Task: estimate the ML-r²SCAN result for ScB2 on a CdS(10-10) substrate.
Answer: energy per unit interface area 0.15 J m-2

Task: estimate the ML-r²SCAN result for amorphous Bi49Ni34La17 oxide (remark: a learned potential made the glass).
Answer: static k value 21.1

Task: estimate the ML-r²SCAN result for RbV3O8 (P21/m).
Answer: r2SCAN electronic dielectric constant 4.15

Task: estimate the ML-r²SCAN result for intermetallic Mg3VPd4 (P4/mmm).
Answer: modulus of rigidity 45.0 GPa

Task: estimate the ML-r2SCAN+rVV10 result for Al4Zn2Si2Se3S (R3).
Answer: CBM effective mass 0.43 m_0

Q: What does ML-r2SCAN with HSE06 band edges give for the H_i defect in Ba4Sb6O19 (I23) (at the chemical potential limit most favorable to the defect) (remark: further charges may be stable)?
A: The ΔH_f (E_F = E_VBM + E_g/2) is -0.78 eV.

Q: What does ML-r2SCAN+rVV10 with HSE06 band edges give for the YF3(111)–Al(111) interface?
A: The Schottky barrier Φ_n is 3.23 eV.

Task: estimate the ML-r²SCAN result for ordered Al2.5Ga0.5Tl (I4/mcm).
Answer: predicted band gap 0.00 eV

Q: What does ML-r2SCAN+rVV10 with HSE06 band edges give for the Sn-terminated CaSnO3(010)–Cd(0001) interface?
A: The Schottky barrier Φ_n is 1.11 eV.

Q: What does ML-r2SCAN+rVV10 with HSE06 band edges give for In on Sn's site in K2Au2SnS4 (P-1) (remark: further charges may be stable)?
A: The ε(0/-) − E_v is 0.64 eV.

Q: What does ML-r²SCAN give for NaLaMg2H8 (sodium lanthanum magnesium hydride) (P-3)?
A: The effective mass (holes) is 1.33 m_0.

Task: estimate the ML-r²SCAN result for a-Fe68Mo7Co15B10 (remark: a learned potential made the glass).
Answer: per-atom formation energy 0.12 eV/atom

Q: What does ML-r²SCAN give for NaBaIr3Ge3 (sodium barium iridium germanide) (P4/nmm)?
A: The heat of formation is -0.56 eV/atom.

Task: estimate the ML-r²SCAN result for KNiCoSe2 (potassium nickel cobalt selenide) (I-4m2).
Answer: plasma energy ħω_p 1.38 eV

Task: estimate the ML-r²SCAN result for sodium permanganate (NaMnO4) (Pnma).
Answer: effective mass (holes) 5.2 m_0

Q: What does ML-r²SCAN give for intermetallic FeCo2Sn9 (P4/mmm)?
A: The heat of formation is 0.19 eV/atom.

Task: estimate the ML-r²SCAN result for Ca2Ge (Pnma).
Answer: electronic dielectric constant 12.9

Task: estimate the ML-r²SCAN result for Y6Na2AlO (yttrium sodium aluminum oxide) (Fm-3m).
Answer: predicted band gap 0.00 eV

Q: What does ML-LDA give for a (103)-oriented intermetallic ZrNb4Al surface (P4/mmm)?
A: The vacuum work function is 4.60 eV.

Task: estimate the ML-r2SCAN+D4 result for a (011)-oriented AgAlTeSe surface (I212121).
Answer: VBM depth below vacuum 5.58 eV

Q: What does ML-r2SCAN+rVV10 with HSE06 band edges give for the Pt2Ge3(100)/SrZn2P2(0001) contact (remark: this method failed a lab check)?
A: The Schottky barrier Φ_n is 0.80 eV.

Task: estimate the ML model of a learned potential result for non-crystalline Ge31Te61Se8.
Answer: density ρ 5.18 g/cm³

Task: estimate the ML-r2SCAN+U result for the neutral V_H defect in C12H15N3O (P-1) (H-rich regime).
Answer: formation energy 1.80 eV

Q: What does ML-r2SCAN+rVV10 give for MgSc2O4 (magnesium scandium oxide) (Imma)?
A: The predicted band gap is 4.49 eV.

Q: What does ML-r²SCAN give for the Ti host with Mn solute at T = 500 K?
A: The free energy change per solute atom on segregation from the bulk to grain boundaries is -0.17 eV.

Q: What does ML-r²SCAN give for a (51-2)-oriented Cu3GeO4 surface (Cm)?
A: The vacuum work function is 5.27 eV.

Task: estimate the ML-r2SCAN+U result for CaVF7 (calcium vanadium fluoride) (R3m).
Answer: modulus of rigidity 14.7 GPa

Task: estimate the ML-r2SCAN+rVV10 result for the (0001) surface of TlAl3O6 (thallium aluminum oxide) (R-3).
Answer: VBM depth below vacuum 6.18 eV

Q: What does ML-r²SCAN give for the Ni_Li + Li_Ni antisite pair in intermetallic LiNiIn2 (Fm-3m) (charge: 0)?
A: The close anti-site pair energy is 0.79 eV.

Task: estimate the ML-r²SCAN result for non-crystalline 42.2SnO2-32.4ZnO-8.1Al2O3-17.3ZrO2 (mol%) (remark: a learned potential made the glass).
Answer: static k value 15.0

Task: estimate the ML-r²SCAN result for Mn5Si2Ge2 (P-3m1).
Answer: incompressibility 103 GPa

Task: estimate the ML-r²SCAN result for a crystalline HfTiN2/a-ZrO2 stack (remark: a learned potential made the glass; this method failed a lab check).
Answer: effective workfunction Φ_eff 3.54 eV